At the ML-r2SCAN+rVV10 level, the Mo2N(001)–Ir(001) interface (remark: this method failed a lab check) shows a work of separation (WoS) of 4.7 J/m².

At the ML-r2SCAN+rVV10 level, the V-terminated VB2(0001)–Cd(0001) interface (remark: this method failed a lab check) shows a work of separation (WoS) of 3.0 J/m².

At the ML-r2SCAN+rVV10 level, the WSi2(110)–Pb(111) interface (remark: this method failed a lab check) shows a work of separation (WoS) of 1.5 J/m².

At the ML-r2SCAN+rVV10 level, the LiF(001)–Zn(0001) interface (remark: this method failed a lab check) shows a work of separation (WoS) of 0.3 J/m².

According to ML-r2SCAN+rVV10, the LaOBr(001)–La(001) interface (remark: this method failed a lab check) has a work of separation (WoS) of 0.6 J/m².

According to ML-r2SCAN+rVV10, the Si2N2O(110)–Pt3Sn(111) interface (remark: this method failed a lab check) has a work of separation (WoS) of 1.9 J/m².

At the ML-r2SCAN+rVV10 level, CuZn(110) on LiAlO2(100) (γ-LiAlO2 structure) (remark: this method failed a lab check) shows a work of separation (WoS) of 0.4 J/m².

At the ML-r2SCAN+rVV10 level, the HfSiO4(101)–Pd(111) interface (remark: this method failed a lab check) shows a work of separation (WoS) of 1.3 J/m².

At the ML-r2SCAN+rVV10 level, the MgO(110)–Ni(111) interface (remark: this method failed a lab check) shows a work of separation (WoS) of 2.1 J/m².

At the ML-r2SCAN+rVV10 level, the Sn-terminated SrSnO3(010)–Cu(111) interface (remark: this method failed a lab check) shows a work of separation (WoS) of 1.6 J/m².

According to ML-r2SCAN+rVV10, the SrMoO4(112)–La(111) interface (remark: this method failed a lab check) has a work of separation (WoS) of 1.7 J/m².

According to ML-r2SCAN+rVV10, Ni(111) on TiC(110) (rock salt structure) (remark: this method failed a lab check) has a work of separation (WoS) of 4.8 J/m².